Approximate values from a learned model.

ML-r2SCAN+rVV10 run on C₂₆H₂₂CuP₄O₁₀ [P-1] finished: shear modulus = 7.7 GPa
ML-r2SCAN+rVV10 run on CuAu(101) on top of B-terminated AlB₂(10−14) (remark: this method failed a lab check) finished: work of separation = 2.53 J/m²
ML-HSE06 run on HgSO4 [C2/c] finished: energy of formation = -1.02 eV/atom
ML-r2SCAN+U and PBEsol+U run on SrMnGeO4 [Pnma] finished: static permittivity = 9.7
ML-r²SCAN run on LaMg₂ZrGa₆Ag₂ [P-1] (remark: without LO-TO splitting) finished: top optical phonon = 265 cm-1
ML-r²SCAN run on Ca₃MgNb₂O₉ [P-3m1], v_Mg (q = 0), under magnesium-rich conditions finished: defect formation energy = 9.11 eV
ML-r²SCAN run on Ag₆CuS₄ [C2], (100)-oriented surface finished: adsorption energy of F by r2SCAN = 0.55 eV
ML-r2SCAN+U run on Cs₅Tl₃Pd₈Cr₁₂O₄₈ [R3] finished: shear modulus = 20.0 GPa
ML-r2SCAN+rVV10 run on In2F [P-3m1], (10-12) surface finished: surface energy = 0.41 J/m2
ML-r2SCAN+rVV10 with HSE06 band edges run on film of cubic CsF(100) on rhombohedral BaGeF₆(01-12) finished: valence offset (film less substrate) = 2.51 eV
ML-r2SCAN with hybrid band edges run on GaN/amorphous Ta₀.₈Mg₀.₂O₂.₂ interface (remark: a learned potential made the glass; this method failed a lab check) finished: electron barrier = 1.45 eV
ML-r²SCAN run on a-GeOxNy (O:N = 72:28) (remark: a learned potential made the glass) finished: formation energy = -1.60 eV/atom
ML-r2SCAN with HSE06 band edges run on Zr₃Si₂/AlN(10-10) contact (remark: this method failed a lab check) finished: electron barrier = 2.40 eV
ML-r²SCAN run on BaCu2Ge [Pmmn], Cu and Ge on each other's sites, charge: 0 finished: energy to exchange two nearby atoms = 0.81 eV
ML-r²SCAN run on a-Ge₀.₈₈Ta₀.₁₂O₂.₀₆ (remark: a learned potential made the glass) finished: estimated gap with tail states = 3.87 eV
ML-r2SCAN+rVV10 run on a-Ge₀.₁₇Si₀.₀₈Te₀.₁₉Se₀.₅₆ (remark: a learned potential made the glass) finished: formation energy = -0.17 eV/atom
ML-r2SCAN+rVV10 with HSE06 band edges run on monolayer SnO/Sc(0001) (remark: this method failed a lab check) finished: electron barrier = 1.61 eV
ML-HSE06 run on MnZnO₃ [P-4m2] finished: electronic permittivity = 5.64
ML-r²SCAN run on CaSnOS₂ [Fmm2] finished: static permittivity = 16.7
an ML model of a dielectric-dependent hybrid + SOC run on junction between AgTaₓNb₁₋ₓO₃ (x = 0.5) and KTaₓNb₁₋ₓO₃ (x = 0.5), pseudomorphic on PbGeO₃(001) (remark: this method failed a lab check) finished: electron barrier from the first layer into the second = -0.16 eV
ML-r²SCAN run on Ag₂MgZrO₄ [P2/m] (remark: without LO-TO splitting) finished: top optical phonon = 678 cm-1
ML-r2SCAN+rVV10 run on orthorhombic Ag₃PSe₄(010) covered by hexagonal LaZn₅(10-10), coincidence cell 2 (remark: this method failed a lab check) finished: work of separation = 1.96 J/m²
ML-r²SCAN run on MoNi3 on ZnS(110) finished: interface energy = 1.42 J/m²
ML-r2SCAN+rVV10 run on monolayer phosphorene on AuAl2(111) finished: unrelaxed work of separation = 1.03 J/m²